Surrogate-model predictions

[ML-estimated r2SCAN+rVV10] Ru2Si (010) [Pnma]/calcium pyroniobate (110) [Fd-3m] interface (remark: this method failed a lab check: work of separation): work of separation = 1 J/m²
[ML-estimated r2SCAN+rVV10] Fm-3m Ag(110) on P63/mmc Ti2AlN(0001): work of separation = 3 J/m²
[ML-estimated r2SCAN+rVV10] rhodium (001) on Mg-ended magnesium diboride (0001) (remark: this method has passed no lab check, and failed one on pairs that react): work of separation = 4.3 J/m²
[ML-estimated r2SCAN+rVV10] nickel monoaluminide (110) [Pm-3m]/copper disulfide (110) [Pa-3] interface: work of separation = 1.9 J/m²
[ML-estimated r2SCAN+rVV10] molybdenum (110) [Im-3m]/V6Si5 (011) [Ibam] interface: work of separation = 4.4 J/m²
[ML-estimated r2SCAN+rVV10] Ge4As2Te7 (0001) [R-3m]/SrMg2N2 (0001) [P-3m1] interface: work of separation = 0.5 J/m²
[ML-estimated r2SCAN+rVV10] I41/amd BaCu2O2(112) on Pmc21 AlGaN2(010) [wurtzite (10-10)]: work of separation = 1.6 J/m²
[ML-estimated r2SCAN+rVV10] Sr3BiN (110) [Pm-3m]/zinc monoarsenide (100) [Pbca] interface: work of separation = 1 J/m²
[ML-estimated r2SCAN+rVV10] Ta2Ni (101) [I4/mcm]/LaGa2 (10-11) [P6/mmm] interface: work of separation = 3.1 J/m²
[ML-estimated r2SCAN+rVV10] HoRh (111) [Pm-3m]/gallium arsenide (111)A [F-43m] interface (remark: this method failed a lab check: work of separation): work of separation = 2.6 J/m²
[ML-estimated r2SCAN+rVV10] platinum (100) [Fm-3m]/actinium oxybromide (001) [P4/nmm] interface (remark: this method failed a lab check: work of separation): work of separation = 0.7 J/m²
[ML-estimated r2SCAN+rVV10] I4/mcm W5Si3(110) on Fm-3m KH(110) (remark: this method failed a lab check: work of separation): work of separation = 1.2 J/m²
[ML-estimated r2SCAN+rVV10] tungsten disulfide (0001) [P63/mmc]/strontium nitride iodide (0001) [R-3m] interface: work of separation = 0.2 J/m²
[ML-estimated r2SCAN+rVV10] Pm-3m LaZn(100) on P-3m1 Ag2F(10-10): work of separation = 3.5 J/m²
[ML-estimated r2SCAN+rVV10] P-62m Pd2Si(10-10) on P63/mmc Co(10-11): work of separation = 3.6 J/m²
[ML-estimated r2SCAN+rVV10] gold(III) oxide (010) [Fdd2]/zinc silicon arsenide (110) [I-42d] interface: work of separation = 3.1 J/m²
[ML-estimated r2SCAN+rVV10] PdCu3 (111) [Pm-3m]/TiRe (111) [Pm-3m] interface: work of separation = 3.9 J/m²
[ML-estimated r2SCAN+rVV10] bismuth dioxide (100) [C2/c]/magnesium titanate (01-12) [R-3] interface: work of separation = 1.2 J/m²
[ML-estimated r2SCAN+rVV10] Fm-3m Cu(100) on Cmcm FeAl6(100): work of separation = 2.8 J/m²
[ML-estimated r2SCAN+rVV10] nickel (001) on vanadium monoboride (101) (remark: this method has passed no lab check, and failed one on pairs that react): work of separation = 4.7 J/m²
[ML-estimated r2SCAN+rVV10] R-3m As(0001) on P6/mmm ZrB2(0001): work of separation = 2.2 J/m²
[ML-estimated r2SCAN+rVV10] niobium nitride (100) [Fm-3m]/iron (110) [Im-3m] interface: work of separation = 2.9 J/m²
[ML-estimated r2SCAN+rVV10] nickel nitride (10-11) [P6322]/magnesium telluride (10-10) [P63mc] interface (remark: this method failed a lab check: work of separation): work of separation = 1.9 J/m²
[ML-estimated r2SCAN+rVV10] Pbam Y4C5(100) on P63/mmc Ru(0001): work of separation = 2.3 J/m²
[ML-estimated r2SCAN+rVV10] AuSn (10-10) [P63/mmc]/chromium aluminum carbide (10-10) [P63/mmc] interface: work of separation = 1.5 J/m²
[ML-estimated r2SCAN+rVV10] nickel monoaluminide (110) [Pm-3m]/lanthanum oxyfluoride (100) [P4/nmm] interface (remark: this method failed a lab check: work of separation): work of separation = 1.4 J/m²
[ML-estimated r2SCAN+rVV10] scandium arsenide (100) [Fm-3m]/scandium monotelluride (10-11) [P63/mmc] interface: work of separation = 1 J/m²
[ML-estimated r2SCAN+rVV10] Pnma HfSi(210) on I4/mmm Na2HgO2(001) (remark: this method failed a lab check: work of separation): work of separation = 0.9 J/m²
[ML-estimated r2SCAN+rVV10] lithium arsenide (0001) [P63/mmc]/tin sesquisulfide (001) [Pnma] interface: work of separation = 0.6 J/m²
[ML-estimated r2SCAN+rVV10] aluminum diboride (0001) [P6/mmm]/gallium arsenide (111)A [F-43m] interface (remark: this method failed a lab check: work of separation): work of separation = 1.6 J/m²
[ML-estimated r2SCAN+rVV10] P-3m1 PdTe2(0001) on Fm-3m Al(110): work of separation = 1.1 J/m²
[ML-estimated r2SCAN+rVV10] Y2BiO2 (103) [I4/mmm]/NdCd (110) [Pm-3m] interface: work of separation = 1.4 J/m²